{"compound": "Cs4PH2I3", "space_group": "Fmm2", "method": "ML-DFT-HSE06", "estimated band gap [eV]": 3.3}
{"compound": "KFe(SiO4)2", "space_group": "P-1, no. 2", "method": "ML-DFT-HSE06", "estimated band gap [eV]": 2.6}
{"compound": "AlMoO2", "space_group": "F-43m", "method": "ML-DFT-HSE06", "estimated band gap [eV]": 0.1}
{"compound": "Na4Pt2Ge3O12", "space_group": "R-3c, no. 167", "method": "ML-DFT-HSE06", "estimated band gap [eV]": 3.7}
{"compound": "LiAg(BF4)2", "space_group": "P-3m1, no. 164", "method": "ML-DFT-HSE06", "estimated band gap [eV]": 6.3}
{"compound": "C5H11NO", "space_group": "Fdd2, no. 43", "method": "ML-PBE0", "estimated band gap [eV]": 7.2}
{"compound": "magnesium zinc oxide Mg3Zn2O5", "space_group": "C2, no. 5", "method": "ML-G0W0 with spin-orbit coupling", "estimated band gap [eV]": 4.9}
{"compound": "sodium uranium titanium nitride Na4U3TiN8", "space_group": "R-3m, no. 166", "method": "ML-DFT-HSE06", "estimated band gap [eV]": 2.2}
{"compound": "CeUH2Br4", "space_group": "P-1, no. 2", "method": "ML-GW (G₀W₀@HSE06)", "estimated band gap [eV]": 2.8}
{"compound": "F3BiO4", "space_group": "P2/c", "method": "ML-DFT-HSE06", "estimated band gap [eV]": 3.6}
{"compound": "Ba2ZnFe2Ge2P4O18", "space_group": "P-1", "method": "ML-DFT-HSE06", "estimated band gap [eV]": 3.5}
{"compound": "GeSi4H2", "space_group": "P-3m1", "method": "ML-DFT-HSE06", "estimated band gap [eV]": 1.3}